Ba2MnAlN3 (C2/c); ML-DD-r2SCANH with spin-orbit coupling; E_g^dir − E_g (DD-r2SCANH): 0.056 eV
GaIn6P7 (R3, no. 146); ML-DD-r2SCANH with spin-orbit coupling; E_g^dir − E_g (DD-r2SCANH): 0.001 eV
CoO24Sc3W4Y4 (P1, no. 1); ML-DD-r2SCANH with spin-orbit coupling; E_g^dir − E_g (DD-r2SCANH): 0.019 eV
lanthanum sesquioxide (R-3c, no. 167); ML-DD-r2SCANH; E_g^dir − E_g (DD-r2SCANH): 0.073 eV
Li2Ca2Si5O13 (P-1); ML-DD-r2SCANH with spin-orbit coupling; E_g^dir − E_g (DD-r2SCANH): 0.024 eV
stannous chlorofluoride (Pna2_1, no. 33); ML-DD-r2SCANH with spin-orbit coupling; E_g^dir − E_g (DD-r2SCANH): 0.071 eV
trisilver arsenate (P4_122, no. 91); ML-DD-r2SCANH with spin-orbit coupling; E_g^dir − E_g (DD-r2SCANH): 0.042 eV
Ca3Hf2O7 (Cmcm); ML-DD-r2SCANH with spin-orbit coupling; E_g^dir − E_g (DD-r2SCANH): 0.019 eV
dilithium tetrafluoroberyllate (R-3, no. 148); ML-DD-r2SCANH with spin-orbit coupling; E_g^dir − E_g (DD-r2SCANH): 0.004 eV
AcS2 (Pa-3, no. 205); ML-DD-r2SCANH with spin-orbit coupling; E_g^dir − E_g (DD-r2SCANH): 0.185 eV
S2SeY2 (P-4m2, no. 115); ML-DD-r2SCANH with spin-orbit coupling; E_g^dir − E_g (DD-r2SCANH): 0.166 eV
cupric tungstate (P2/c, no. 13); ML-DD-r2SCANH with spin-orbit coupling; E_g^dir − E_g (DD-r2SCANH): 0.064 eV
MnO5Zn4 (P3m1, no. 156); ML-DD-r2SCANH with spin-orbit coupling; E_g^dir − E_g (DD-r2SCANH): 0.012 eV
AlAsSiTe (P-3m1, no. 164); ML-DD-r2SCANH with spin-orbit coupling; E_g^dir − E_g (DD-r2SCANH): 0.662 eV
FrIn3Se5 (P2_12_12, no. 18); ML-DD-r2SCANH with spin-orbit coupling; E_g^dir − E_g (DD-r2SCANH): 0.000 eV
SnTe2 (Fdd2); ML-DD-r2SCANH with spin-orbit coupling; E_g^dir − E_g (DD-r2SCANH): 0.041 eV